A tellurium self-interstitial in Mg$_{4}$Te$_{3}$Se in P$\bar{4}$3m was studied in ML-HSE06 (remark: further charges may be stable), where its transition level above valence band (+1/0) equals 0.58 eV.